However they are worded, all statements below give machine-learned estimates of the named method's results, not calculations or measurements. Some random noise has been added.

ML-estimated r2SCAN puts the interfacial segregation energy for an extra B atom between lattice sites at the Ge(001) face beneath a layer of ScPt3 (remark: an idealized interface) at -3.9 eV.
Estimated dopant segregation energy (positive if the dopant prefers the semiconductor interior to every interface site) for an interface between Hf5Ga3 and SiGe(110) containing a single P atom replacing Si (remark: an idealized interface) (ML-estimated r2SCAN): about -1.0 eV.
Note on ScIn3 (relaxed from COD 1539387) on Si(001) with the Mn interstitial at the interface (remark: an idealized interface): interfacial segregation energy (energy at the preferred interface site, taking the semiconductor interior as zero) with ML-estimated r2SCAN is -1.7 eV.
For the Bi-on-Ge substitution at an interface site in the Ti2Ga3/Ge(111) stack (remark: an idealized interface), we find the ML-estimated r2SCAN segregation energy (best interface site versus semiconductor bulk, negative values favour pile-up) to be -1.3 eV.
